Estimates only: a machine-learned model predicted what each named method would give, and no value below is a calculation or measurement. Some random noise has been added.

Property: work of separation (relaxed, with the impurity staying on whichever surface gives the lower energy); system: an overlayer of Cd(0001) on RhSi(001) with a sheet density of 3.7e14 Cl atoms per cm² at the buried interface (remark: this method has passed no lab check, and failed one on pairs that react); ML-r²SCAN+rVV10 value: 1.3 J m⁻².
What does ML-DFT-r2SCAN give for the relaxed film-substrate work of separation of the Al(111)/AlN(10-10) junction incorporating 8.1 atoms/nm² of N (remark: not checked against measurements)? 2.6 J m⁻².
According to ML-r²SCAN+rVV10, the relaxed adhesion energy (work per area to split the interface, minimized over which surface keeps the impurity) for the Co(0001)/Pt-ended PtCoO2(0001) interface with 6.3 atoms/nm² of O (remark: this method has passed no lab check, and failed one on pairs that react) equals about 3.15 J m⁻².
For the work of separation after relaxation for TaN-ended Ta2N(11-21) coated with TiAl(101), with 7.8 atoms/nm² of Cr at the boundary (remark: not checked against measurements), the ML-DFT-r2SCAN value is about 3.6 J m⁻².
The entry for the Ir(111)-on-La2O3(0001) interface carrying S at 11.2 atoms per nm² (remark: not checked against measurements) records the ML-DFT-r2SCAN relaxed work of separation (cost per unit area of detaching the film, with the impurity on the more favourable face) as about 0.27 J m⁻².
Applied to NiAl(110) deposited over 9.5 atoms of B per square nanometre on VSi2(11-21) (remark: this method has passed no lab check, and failed one on pairs that react), ML-r²SCAN+rVV10 gives the film-substrate work of separation (including relaxation, with the impurity remaining on the surface where it is more stable) as about 2.9 J m⁻².
At the ML-DFT-r2SCAN level, the relaxed separation work (lower of the values for leaving the impurity on the film or on the substrate) for the In(101)/tetragonal zirconia-type ZrO2(001) interface with 10.6 atoms of O per square nanometre (remark: not checked against measurements) is about 0.2 J m⁻².
For a film of Ag(001) on Al-ended Ti2AlN(0001) with Cl impurities at 6.5e14 cm⁻² at the interface (remark: not checked against measurements), the relaxed adhesion energy (work per area to split the interface, minimized over which surface keeps the impurity) expected from ML-DFT-r2SCAN is 0.3 J m⁻².
